Within ML-r2SCAN, Ti3Al4GaIr2Pd2 (F-43m, #216) is found to have a ΔE_f of -0.84 eV atom⁻¹.
Within an ML model of a dielectric-dependent hybrid+SOC, KTa0.5Sb0.5O3/BaZr0.5Ti0.5O3 on SrZr0.75Sn0.25O3(001) (remark: this method failed a lab check) is found to have a valence band step from BaZr0.5Ti0.5O3 to KTa0.5Sb0.5O3 of -0.26 eV.
ScLaCo (P212121) was studied in ML-r2SCAN, where its modulus of rigidity (G) equals 16.1 GPa.
Within ML-r2SCAN, V3TcB4 (Imm2, #44) is found to have a B_0 of 306 GPa.
Within ML-r2SCAN, a (21-30) slab of YSc2 (P6/mmm, #191) is found to have a vacuum work function of 3.22 eV.
the TiSi (001)/AlP (110) interface was studied in ML-r2SCAN+rVV10 with HSE06 band edges (remark: this method failed a lab check), where its barrier height Φ_Bn equals 0.68 eV.
A (10-1) slab of ZnSn2Sb2 (C2, #5) was studied in ML-r2SCAN+rVV10, where its vacuum work function equals 4.53 eV.
A (1-11) slab of Na3Cr4Ag9F24 (P1, #1) was studied in ML-r2SCAN, where its ΔE_CO* (r2SCAN) equals -1.07 eV.